Surrogate-model predictions

Crystal & Space group & Case & Method & Remark & Result \\
\hline
theta-Al$_{2}$O$_{3}$ & C2/m, monoclinic & defect pair of tantalum replacing aluminum and a fluorine interstitial defect & ML-hybrid DFT (HSE06) & - & pair binding energy (energy released on pairing) for Fermi level in the middle of the gap 1.62 eV \\
low quartz (SiO$_{2}$) & - & defect pair of antimony replacing silicon and a fluorine interstitial defect & ML-hybrid DFT (HSE06) & shallow levels aren't counted & (+/0) defect level above the top of the valence band 0.33 eV \\
bixbyite In$_{2}$O$_{3}$ & - & defect pair of bromine replacing oxygen and titanium replacing indium & ML-estimated hybrid DFT (HSE06) & shallow levels aren't counted & (4+/2+) defect level above the top of the valence band 0.21 eV \\
cubic GaAs & - & defect pair of nitrogen replacing arsenic and a chromium interstitial defect & estimated hybrid DFT (HSE06) & - & pair binding energy (energy released on pairing) for Fermi level in the middle of the gap 0.25 eV \\
m-ZrO$_{2}$ & - & defect pair of beryllium replacing zirconium and germanium replacing zirconium & estimated hybrid DFT (HSE06) & - & pair binding energy (energy released on pairing) for Be$_\text{Zr}^{2-}$ + Ge$_\text{Zr}^{2-}$ -> (Be$_\text{Zr}$–Ge$_\text{Zr}$)$^{4-}$ -0.17 eV \\
2H-MoS2 & P63/mmc & P on S's site next to interstitial F & estimated hybrid DFT (HSE06) & - & pair binding energy (energy released on pairing) for P$_\text{S}^{-}$ + F$_\text{i}^{-}$ -> (P$_\text{S}$–F$_\text{i}$)$^{2-}$ -0.27 eV \\
CaF2 & Fm-3m & Zr migration by the vacancy mechanism, fluorite-type, on Ca's site, paired with a vacancy of Ca, charge -2 & ML-hybrid DFT (HSE06) & - & migration barrier 2.56 eV \\
4H-SiC & - & defect pair of nitrogen replacing carbon and a chlorine interstitial defect & ML-predicted hybrid DFT (HSE06) & - & pair binding energy (energy released on pairing) for neutral pair from neutral constituents 2.64 eV \\
m-HfO$_{2}$ & - & defect pair of nitrogen replacing oxygen and rhenium replacing hafnium & ML-hybrid DFT (HSE06) & - & pair binding energy (energy released on pairing) for N$_\text{O}^{4+}$ + Re$_\text{Hf}^{3+}$ -> (N$_\text{O}$–Re$_\text{Hf}$)$^{7+}$ -2.28 eV \\
wurtzite AlN & - & defect pair of tungsten replacing aluminum and a sodium interstitial defect & ML-predicted hybrid DFT (HSE06) & - & pair binding energy (energy released on pairing) for neutral pair from neutral constituents 1.95 eV \\
monoclinic Ga$_{2}$O$_{3}$ & - & defect pair of tantalum replacing gallium and titanium replacing gallium & estimated hybrid DFT (HSE06) & shallow levels aren't counted & (2+/+) defect level above the top of the valence band 3.27 eV \\
zinc blende ZnSe & - & defect pair of germanium replacing zinc and nickel replacing zinc & ML-estimated hybrid DFT (HSE06) & - & pair binding energy (energy released on pairing) for Ge$_\text{Zn}^{2+}$ + Ni$_\text{Zn}^{0}$ -> (Ge$_\text{Zn}$–Ni$_\text{Zn}$)$^{2+}$ 0.05 eV \\
MgO & Fm$\bar{3}$m, cubic & defect pair of a beryllium interstitial defect and a cobalt interstitial defect & estimated hybrid DFT (HSE06) & - & pair binding energy (energy released on pairing) for Be$_\text{i}^{0}$ + Co$_\text{i}^{+}$ -> (Be$_\text{i}$–Co$_\text{i}$)$^{+}$ 1.05 eV \\
anatase TiO$_{2}$ & I4$_{1}$/amd, tetragonal & defect pair of lanthanum replacing titanium and an oxygen vacancy defect & ML-predicted hybrid DFT (HSE06) & - & pair binding energy (energy released on pairing) for La$_\text{Ti}^{-}$ + Vac$_\text{O}^{2+}$ -> (La$_\text{Ti}$–Vac$_\text{O}$)$^{+}$ 0.36 eV \\
wurtzite ZnO & P63mc & interstitial N next to interstitial Na & ML-hybrid DFT (HSE06) & - & pair binding energy (energy released on pairing) for neutral pair from neutral constituents 1.74 eV \\
h-BN & P63/mmc & Br on N's site next to interstitial Co & ML-hybrid DFT (HSE06) & - & pair binding energy (energy released on pairing) for Br$_\text{N}^{0}$ + Co$_\text{i}^{+}$ -> (Br$_\text{N}$–Co$_\text{i}$)$^{+}$ 0.91 eV \\
diamond-cubic Ge & Fd-3m & C on Ge's site next to interstitial Mn & ML-estimated hybrid DFT (HSE06) & shallow levels aren't counted & (+/0) defect level below the bottom of the conduction band 0.22 eV \\
zinc blende SiGe & - & defect pair of boron replacing germanium and bismuth replacing germanium, ordered alloy structure & surrogate hybrid DFT (HSE06) & - & pair binding energy (energy released on pairing) for neutral pair from neutral constituents 1.47 eV \\
diamond cubic Si & Fd-3m & Te on Si's site next to interstitial Li & ML-estimated hybrid DFT (HSE06) & - & pair binding energy (energy released on pairing) for neutral pair from neutral constituents 0.43 eV \\
wurtzite GaN & P6$_{3}$mc, hexagonal & defect pair of magnesium replacing gallium and titanium replacing gallium & estimated hybrid DFT (HSE06) & - & pair binding energy (energy released on pairing) for Mg$_\text{Ga}^{-}$ + Ti$_\text{Ga}^{+}$ -> (Mg$_\text{Ga}$–Ti$_\text{Ga}$)$^{0}$ 0.6 eV \\
ZrSiO$_{4}$ & I4$_{1}$/amd, tetragonal & Pd$_\text{i}$ migration, zircon-type, triply positive & estimated DFT (r2SCAN) & - & migration barrier 0.85 eV \\
HfZrO4 & Pc & As on Hf's site next to interstitial N, an ordered alloy & ML-estimated hybrid DFT (HSE06) & - & pair binding energy (energy released on pairing) for As$_\text{Hf}^{-}$ + N$_\text{i}^{-}$ -> (As$_\text{Hf}$–N$_\text{i}$)$^{2-}$ 0.54 eV \\
tetragonal GeO$_{2}$ & - & defect pair of lithium replacing germanium and a lithium interstitial defect & estimated hybrid DFT (HSE06) & - & pair binding energy (energy released on pairing) for neutral pair from neutral constituents 4.18 eV \\
A-type La$_{2}$O$_{3}$ & - & defect pair of carbon replacing lanthanum and a lithium interstitial defect & estimated hybrid DFT (HSE06) & - & pair binding energy (energy released on pairing) for Fermi level in the middle of the gap 0.65 eV \\